This document contains no calculations or measurements, only machine-learned estimates of what each named method would give. Some random noise has been added.

Estimated interfacial segregation energy for one Al atom in an interstitial position at the interface of ScNiSi on silicon(100) (remark: an idealized interface) (estimated r²SCAN): about -1.8 eV.
For the Hf interstitial at the SiGe(110) face beneath a layer of ytterbium (fcc) (remark: an idealized interface), estimated r²SCAN gives the interface segregation energy as -2.4 eV.
Here the bulk-to-interface segregation energy for the scandium/germanium(111) heterointerface hosting the Zn interstitial (remark: an idealized interface) is given by estimated r²SCAN as -3.8 eV.
The estimated r²SCAN result for the segregation energy (negative when the best interface site is more stable than a site inside the semiconductor) of the Ni interstitial sitting between the Ho2Si2O7 film and the silicon(100) surface (remark: an idealized interface; a learned potential made the glass) is -0.3 eV.
This section concerns the IrSn2/SiGe(100) interface with substitutional Mg (remark: an idealized interface), whose segregation energy (dopant energy at the best interface site minus that inside the semiconductor) in estimated r²SCAN is -2.8 eV.
Note on the Ag interstitial at the germanium(110) face beneath a layer of IrGe (MnP type) (remark: an idealized interface): dopant segregation energy (positive if the dopant prefers the semiconductor interior to every interface site) with estimated r²SCAN is -2.4 eV.
Note on the ScNi5 (relaxed from COD 1523295)/SiGe(110) interface with S at an interstitial site (remark: an idealized interface): segregation energy (best interface site versus semiconductor bulk, negative values favour pile-up) with estimated r²SCAN is -3.4 eV.
Density functional theory with estimated r²SCAN puts the segregation energy per dopant atom for Se at a site normally held by Si at the buried interface of palladium hydride (relaxed from COD 1539199)-covered silicon(111) (remark: an idealized interface) at -1.7 eV.
Going by estimated r²SCAN, the bulk-to-interface transfer energy (dopant energy at the best interface site minus that in the semiconductor) for Ge on a host lattice site at the plane of contact between zinc and silicon(100) (remark: an idealized interface) should be -0.04 eV.
Next is substitutional P at the interface of silicon(111) with an overlayer of Zr5Si3 (remark: an idealized interface), where estimated r²SCAN puts the segregation energy per atom (most stable interface position minus a position inside the semiconductor) at -1.99 eV.
Within the estimated r²SCAN approximation, the best-site segregation energy for the Pd5In3/silicon(111) interface with Ru at an interstitial site (remark: an idealized interface) takes the value -2.1 eV.
Turning to As on the Ge sublattice at the germanium(100) face beneath a layer of vanadium monoboride (relaxed from COD 2107291) (remark: an idealized interface), the estimated r²SCAN segregation energy (dopant energy at the best interface site minus that inside the semiconductor) amounts to -1.0 eV.
The segregation energy (minimum dopant energy over interface sites minus its energy within the semiconductor) obtained with estimated r²SCAN for substitutional Bi at the interface that silicon(100) forms with strontium (remark: an idealized interface) is about -1.7 eV.
The estimated r²SCAN result for the segregation energy of the Nb_i defect at the boundary between silicon(100) and a film of ZrAg (relaxed from COD 1509569) (remark: an idealized interface) is about -2.8 eV.
We report the estimated r²SCAN segregation energy (final minus initial energy as the dopant leaves the semiconductor interior for the best interface site) for interstitial Ru at the junction of HfGe and silicon(100) (remark: an idealized interface) as about -1.6 eV.
